Approximate values from a learned model for known or invented materials.

According to ML-r2SCAN+rVV10 with HSE06 band edges, a film of CuAlS2(101) on InAs(110) has a band offset CBM(CuAlS2) − CBM(InAs) of 2.15 eV.
According to ML-r2SCAN+rVV10 with HSE06 band edges, a film of GaF3(10-14) on SrV2O6(001) has a band offset CBM(GaF3) − CBM(SrV2O6) of 1.10 eV.